Neural-network predictions

When the In0.375Al0.625As0.9375Sb0.0625/AlP interface, strained to Al0.75Ga0.25As (001) is calculated with ML-HSE06 with spin–orbit coupling, the predicted E_g(In0.375Al0.625As0.9375Sb0.0625) is 1.54 eV.
We ran ML-HSE06 with spin–orbit coupling on GaSb/In0.5Al0.5As0.5Sb0.5 on InP(001) and found that its predicted E_g(GaSb) is 0.66 eV.
When the In0.3125Ga0.6875As0.5Sb0.5/AlAs1−xSbx (x = 0.4375) interface, strained to In0.625Al0.375As (110) is calculated with ML-HSE06 with spin–orbit coupling, the predicted E_g(In0.3125Ga0.6875As0.5Sb0.5) is 0.469 eV.
When In0.375Ga0.625As/InAs0.5P0.5 on InP(001) is calculated with ML-HSE06 with spin–orbit coupling, the predicted E_g(In0.375Ga0.625As) is 0.60 eV.
When the CdS1−xSex (x = 0.625)/In0.4375Al0.3125Ga0.25As interface, strained to InP (001) is calculated with ML-HSE06 with spin–orbit coupling, the predicted E_g(CdS0.375Se0.625) is 1.53 eV.
When In0.5Ga0.5As/In0.625Al0.375As on Al0.25Ga0.75Sb(001) is calculated with ML-HSE06 with spin–orbit coupling, the predicted E_g(In0.5Ga0.5As) is 0.251 eV.
When the AlAs1−xSbx (x = 0.4375)/InP interface, strained to Si (001) is calculated with ML-HSE06 with spin–orbit coupling, the predicted E_g(AlAs0.5625Sb0.4375) is 0.81 eV.
When In0.6875Al0.3125P/Zn0.125Mg0.875S0.0625Se0.9375 on GaAs(001) is calculated with ML-HSE06 with spin–orbit coupling, the predicted E_g(In0.6875Al0.3125P) is 2.15 eV.
When the In0.625Al0.375As0.8125P0.1875/InxAl1−xAs (x = 0.4375) interface, strained to InP (001) is calculated with ML-HSE06 with spin–orbit coupling, the predicted E_g(In0.625Al0.375As0.8125P0.1875) is 1.32 eV.
We ran ML-HSE06 with spin–orbit coupling on the In0.375Ga0.625As0.25Sb0.75/InxAl1−xAs (x = 0.375) interface, strained to InP (001) and found that its predicted E_g(In0.375Ga0.625As0.25Sb0.75) is 0.342 eV.
We ran ML-HSE06 with spin–orbit coupling on the AlSb/Cd0.625Mg0.375S0.6875Se0.125Te0.1875 interface, strained to GaSb (001) and found that its predicted E_g(AlSb) is 1.51 eV.
When the Si1−xGex (x = 0.0625)/Ge1−xSnx (x = 0.03125) interface, strained to Si0.6875Ge0.3125 (001) is calculated with ML-HSE06 with spin–orbit coupling, the predicted E_g(Si0.9375Ge0.0625) is 0.92 eV.
We ran ML-HSE06 with spin–orbit coupling on the In0.5Al0.125Ga0.375P/AlAs interface, strained to GaAs (001) and found that its predicted E_g(In0.5Al0.125Ga0.375P) is 2.10 eV.
When the InAs/In0.125Al0.875As0.125Sb0.875 interface, strained to InAs (001) is calculated with ML-HSE06 with spin–orbit coupling, the predicted E_g(InAs) is 0.290 eV.
We ran ML-HSE06 with spin–orbit coupling on the AlxGa1−xN (x = 0.1875)/MgxZn1−xO (x = 0.375) interface, strained to ZnO (0001) and found that its predicted E_g(Al0.1875Ga0.8125N) is 3.23 eV.
We ran ML-HSE06 with spin–orbit coupling on the ZnxCd1−xTe (x = 0.1875)/CdxMg1−xTe (x = 0.5) interface, strained to Hg0.375Mg0.625Te (001) and found that its predicted E_g(Zn0.1875Cd0.8125Te) is 1.33 eV.
We ran ML-HSE06 with spin–orbit coupling on the AlxGa1−xAs (x = 0.75)/Si1−xGex (x = 0.125) interface, strained to GaAs (001) and found that its predicted E_g(Al0.75Ga0.25As) is 1.90 eV.
We ran ML-HSE06 with spin–orbit coupling on the ZnxCd1−xS (x = 0.5)/In0.0625Al0.75Ga0.1875As0.3125P0.6875 interface, strained to GaAs (001) and found that its predicted E_g(Zn0.5Cd0.5S) is 2.53 eV.
We ran ML-HSE06 with spin–orbit coupling on AlSb/In0.875Al0.125As0.4375P0.5625 on InP(001) and found that its predicted E_g(AlSb) is 1.06 eV.
When the GaAs/Al0.75Ga0.25As0.75Sb0.25 interface, strained to GaAs (110) is calculated with ML-HSE06 with spin–orbit coupling, the predicted E_g(GaAs) is 1.30 eV.
When the InxAl1−xAs (x = 0.9375)/Al0.625Ga0.375As0.6875Sb0.3125 interface, strained to GaSb (110) is calculated with ML-HSE06 with spin–orbit coupling, the predicted E_g(In0.9375Al0.0625As) is 0.347 eV.
When the In0.25Al0.5Ga0.25Sb/InxGa1−xAs (x = 0.8125) interface, strained to InP (001) is calculated with ML-HSE06 with spin–orbit coupling, the predicted E_g(In0.25Al0.5Ga0.25Sb) is 0.80 eV.
We ran ML-HSE06 with spin–orbit coupling on the ZnS1−xTex (x = 0.6875)/AlAs1−xSbx (x = 0.875) interface, strained to GaAs (001) and found that its predicted E_g(ZnS0.3125Te0.6875) is 1.73 eV.
We ran ML-HSE06 with spin–orbit coupling on In0.1875Al0.8125As0.625P0.375/Ge on GaSb(110) and found that its predicted E_g(In0.1875Al0.8125As0.625P0.375) is 0.96 eV.
We ran ML-HSE06 with spin–orbit coupling on Hg0.5625Zn0.4375S/AlAs0.625Sb0.375 on InP(001) and found that its predicted E_g(Hg0.5625Zn0.4375S) is 1.14 eV.
When the In0.3125Ga0.6875As0.8125Sb0.1875/CdxMg1−xS (x = 0.5) interface, strained to GaSb (001) is calculated with ML-HSE06 with spin–orbit coupling, the predicted E_g(In0.3125Ga0.6875As0.8125Sb0.1875) is 0.227 eV.
We ran ML-HSE06 with spin–orbit coupling on the In0.5Al0.4375Ga0.0625As/InxAl1−xAs (x = 0.4375) interface, strained to InP (001) and found that its predicted E_g(In0.5Al0.4375Ga0.0625As) is 1.30 eV.
When GaAs/Si0.125Ge0.875 on GaAs(001) is calculated with ML-HSE06 with spin–orbit coupling, the predicted E_g(GaAs) is 1.28 eV.
When the Si1−xGex (x = 0.90625)/Si1−xGex (x = 0.46875) interface, strained to Si0.75Ge0.25 (001) is calculated with ML-HSE06 with spin–orbit coupling, the predicted E_g(Si0.09375Ge0.90625) is 0.63 eV.
When the In0.6875Ga0.3125As0.4375Sb0.5625/GaSb interface, strained to GaSb (110) is calculated with ML-HSE06 with spin–orbit coupling, the predicted E_g(In0.6875Ga0.3125As0.4375Sb0.5625) is 0.166 eV.
When the ZnxCd1−xTe (x = 0.75)/AlxGa1−xSb (x = 0.5625) interface, strained to GaSb (001) is calculated with ML-HSE06 with spin–orbit coupling, the predicted E_g(Zn0.75Cd0.25Te) is 1.70 eV.
When Si0.5625Ge0.4375/In0.125Ga0.875P0.75Sb0.25 on GaAs(001) is calculated with ML-HSE06 with spin–orbit coupling, the predicted E_g(Si0.5625Ge0.4375) is 0.85 eV.